# Learned estimates of DFT results for materials that may not exist

Y2O3 (space group Ia-3), oxygen vacancy
functional: ML-r2SCAN with HSE06 band edges
remark: further charges may be stable
acceptor ionization energy (0/-1): 5.37 eV

SrS3 (space group Aea2), hydrogen at an interstitial site
functional: ML-r2SCAN+rVV10 with HSE06 band edges
remark: further charges may be stable
acceptor ionization energy (0/-1): 0.36 eV

Be5Te3Se2 (space group I-4m2), Br on Se's site
functional: ML-r2SCAN with HSE06 band edges
remark: further charges may be stable
acceptor ionization energy (0/-1): 2.67 eV

ordered ZnTe0.5Se0.5 (space group I-42d), terbium atom occupying a zinc lattice site
functional: ML-r2SCAN+rVV10 with HSE06 band edges
remark: further charges may be stable; 4f levels left out
acceptor ionization energy (0/-1): 2.28 eV

RbSr2SbO5 (space group Immm), N on O's site
functional: ML-r2SCAN with HSE06 band edges
remark: further charges may be stable
acceptor ionization energy (0/-1): 2.04 eV

ScPSe3 (space group R3m), selenium-on-phosphorus antisite defect
functional: ML-r2SCAN+rVV10 with HSE06 band edges
remark: further charges may be stable
acceptor ionization energy (0/-1): 0.54 eV

MgSiAsP (space group Cc), magnesium vacancy
functional: ML-r2SCAN with HSE06 band edges
remark: further charges may be stable
acceptor ionization energy (0/-1): 0.49 eV

β-In2S3, magnesium atom occupying an indium lattice site
functional: ML-r2SCAN with HSE06 band edges
remark: further charges may be stable
acceptor ionization energy (0/-1): 0.47 eV